Estimated by a model fitted to DFT

Immm Nb3B4(101) on P-3m1 Sc2C(0001); surrogate r²SCAN+rVV10; work of separation: 3.37 J/m²
Pm-3n Nb3Sn(110) on R-3m Ti5Al2C3(0001); surrogate r²SCAN+rVV10; work of separation: 4.07 J/m²
RbTmS2(10-11) [R-3m]/AlGaN2(110) [Pmc21] [wurtzite (10-10)]; surrogate r²SCAN+rVV10; work of separation: 0.87 J/m²
SrMg2As2(10-11) [P-3m1]/GeS(100) [Pnma]; surrogate r²SCAN+rVV10; work of separation: 0.52 J/m²
Ti2InN(0001) [P63/mmc]/C(0001) [P63/mmc]; surrogate r²SCAN+rVV10; work of separation: 1.85 J/m²
Na2S(111) [Fm-3m]/In6WO12(0001) [R-3]; surrogate r²SCAN+rVV10; work of separation: 0.52 J/m²
Te(10-10) [P3121]/ZnF2(101) [P42/mnm]; surrogate r²SCAN+rVV10; work of separation: 0.31 J/m²
Cu2SnTe3(121) [Imm2]/WN(0001) [P-6m2]; surrogate r²SCAN+rVV10; work of separation: 2.42 J/m²
Pb(111) on top of ReO3(110); surrogate r²SCAN+rVV10 (remark: this method has passed no lab check, and failed one on pairs that react); work of separation: 0.52 J/m²
HfS3(001) [P21/m]/CuInSe2(101) [I-42d]; surrogate r²SCAN+rVV10; work of separation: 0.2 J/m²
TmMg(100) [Pm-3m]/HfW2(100) [Fd-3m]; surrogate r²SCAN+rVV10; work of separation: 3.98 J/m²
LaBi(100) [Fm-3m]/Ir(111) [Fm-3m]; surrogate r²SCAN+rVV10; work of separation: 2.69 J/m²
HfZrO4(001) [P-1] [baddeleyite (001)]/B6O(01-12) [R-3m]; surrogate r²SCAN+rVV10; work of separation: 3.53 J/m²
TiSi2(010) [Cmcm]/Ni(111) [Fm-3m]; surrogate r²SCAN+rVV10; work of separation: 4.56 J/m²
CoPt(100) [P4/mmm]/Mg2Si(111) [Fm-3m]; surrogate r²SCAN+rVV10 (remark: this method failed a lab check: work of separation); work of separation: 2.97 J/m²
Ti5Se4(110) [I4/m]/AlInN2(010) [Pmc21] [wurtzite (10-10)]; surrogate r²SCAN+rVV10 (remark: this method failed a lab check: work of separation); work of separation: 1.5 J/m²
P4/mbm Mo3B2(100) on P-6m2 WN(10-12); surrogate r²SCAN+rVV10; work of separation: 5.31 J/m²
Pm-3m ScRh3(100) on Fm-3m Cs2TeBr6(100); surrogate r²SCAN+rVV10 (remark: this method failed a lab check: work of separation); work of separation: 0.54 J/m²
I4/mcm CoSn2(100) on Fm-3m ScSe(100); surrogate r²SCAN+rVV10; work of separation: 1.16 J/m²
TiN(100) [Fm-3m]/NbRuSb(100) [F-43m]; surrogate r²SCAN+rVV10 (remark: this method failed a lab check: work of separation); work of separation: 1.97 J/m²
Na(110) on top of rutile-structured GeO2(100); surrogate r²SCAN+rVV10 (remark: this method failed a lab check: a work of adhesion's change between two substrates); work of separation: 1.43 J/m²
Pm-3m ThRh3(111) on P42/mnm TaO2(100); surrogate r²SCAN+rVV10; work of separation: 2.4 J/m²
SrPd5(0001) [P6/mmm]/Pt(111) [Fm-3m]; surrogate r²SCAN+rVV10; work of separation: 3.74 J/m²
LaZn(110) [Pm-3m]/CaPtO3(110) [Cmcm]; surrogate r²SCAN+rVV10 (remark: this method failed a lab check: work of separation); work of separation: 4.86 J/m²
NbGa3(112) [I4/mmm]/Ir2Si(010) [Pnma]; surrogate r²SCAN+rVV10; work of separation: 3.84 J/m²
TiTc(111) [Pm-3m]/GaP(111)B [F-43m]; surrogate r²SCAN+rVV10 (remark: this method failed a lab check: work of separation); work of separation: 4.26 J/m²
InGaP2(001) [P-4m2] [zincblende (100)]/BaHfN2(001) [P4/nmm]; surrogate r²SCAN+rVV10; work of separation: 1.39 J/m²
Ti2AlN(0001) [P63/mmc]/CoGa3(111) [P42/mnm]; surrogate r²SCAN+rVV10; work of separation: 4.1 J/m²
Mo(110) [Im-3m]/Ta3B2(100) [P4/mbm]; surrogate r²SCAN+rVV10; work of separation: 5.3 J/m²
Cu(100) [Fm-3m]/NbRh3(110) [Pm-3m]; surrogate r²SCAN+rVV10; work of separation: 3.52 J/m²
Pd20Te7(11-20) [R-3]/NdPt2(100) [Fd-3m]; surrogate r²SCAN+rVV10; work of separation: 2.82 J/m²
Cd(10-10) [P63/mmc]/AlN(11-20) [P63mc]; surrogate r²SCAN+rVV10 (remark: this method failed a lab check: work of separation); work of separation: 0.95 J/m²